Rough figures, taken from calculations and perturbed at random

monoclinic ZrO2 (space group P21/c), Ge on Zr's site next to La on Zr's site / approximate HSE06 / binding energy associated with Ge_Zr(0) + La_Zr(0) → Ge_Zr–La_Zr(0): 1.22 eV